# Neural-network predictions for possibly hypothetical materials

crystal  space group  method  remark  result
TiCr6Ge6  P6/mmm, #191  ML-r2SCAN  -  imaginary part of the interband dielectric function at 0.5 eV 63
Ge65Se12S23 glass  -  ML-r2SCAN+rVV10  a learned potential made the glass  ⟨CN⟩ 3.3
K6Hg9AsF27  Cm, #8  ML-HSE06  -  predicted band gap in the presence of spin-orbit coupling 2.57 eV
C2H6O6Te2Zn  C2/m, #12  ML-r2SCAN+rVV10 shifted to the HSE06 gap  -  589 nm birefringence 0.148
Si57H33N10 glass (mass density 2.093 g cm⁻³)  -  ML-r2SCAN+rVV10  a learned potential made the glass; the potential biases the coordination  ⟨CN⟩ 3.8
Si1−xGex (x = 0.125)/Si1−xSnx (x = 0.0625) heterostructure, pseudomorphic on Si0.65625Ge0.34375(001)  -  ML-HSE06 with spin–orbit coupling  -  predicted band gap of Si0.875Ge0.125 0.94 eV
CaZn(CO3)2  R-3  ML-r2SCAN+rVV10  -  hole density-of-states effective mass 7.7 m_e
K2Mg3Te4  Pm, #6  ML-r2SCAN+rVV10  -  density ρ 3.49 g/cc
YPO4  I41/amd  ML-HSE06  -  optical reflectivity at photon energies below Eg 0.071
Hf4Hg12GeBi3P  Fmmm, #69  ML-r2SCAN  -  imaginary part of the interband dielectric function at 5 eV 6.05
Ca2InMoN  P4/mmm  ML-r2SCAN  -  imaginary part of the interband dielectric function at 3 eV 7.13
Ca3Ba(CO3)4  R32  ML-r2SCAN  -  mh* along c 7.1 m_e